Estimates, from a fitted model

Columns: ML-estimated atomic volume Ω [Å³]; ML-estimated volume modulus [gigapascals]; ML-estimated formation enthalpy [eV/atom]; ML-estimated modulus of rigidity [gigapascals]
Ca₂P₃Pb₃ClO₀.₇₅S₁₁.₂₅, 23.4 34.7 -0.97 17.0
RbSbO2, 21.0 26.0 -1.65 13.4
SnH₇C₂.₇Ti₀.₃BrO, 12.74 10.8 -0.38 5.9
NaCd₈GaTe₄Se₆, 29.7 41.5 -0.64 13.5
HBiI₄O₁₂, 14.67 35.3 -0.52 17.7
O₈RbTe₂Y, 14.76 75 -1.93 36.1
In2Hg3S6, 24.5 46.8 -0.44 15.8
ZnIn₅H₆N₈, 11.59 90 -0.09 43.9